Q: What does ML-r2SCAN+rVV10 give for monoclinic Ta$_{6}$S (100) deposited on rhombohedral GeTe (11$\bar{2}$0) (remark: this method failed a lab check)?
A: The ideal work of separation is 2.69 J/m^2.

Task: estimate the ML-r2SCAN and HSE06 result for HfZrPb2S3O3 (Cm).
Answer: clamped-ion dielectric permittivity ε(∞) 7.15

Task: estimate the ML-r2SCAN+rVV10 result for melt-quenched amorphous Ti–Ca–Ge–O (25 at.% Ti, 10.3 at.% Ca, 1.5 at.% Ge and 63.2 at.% O) (remark: a learned potential made the glass).
Answer: modulus of elasticity in tension 102 GPa

Q: What does ML-r2SCAN+U give for Sc2AlV3Ni6O18 (P-1)?
A: The estimated band gap is 2.62 eV.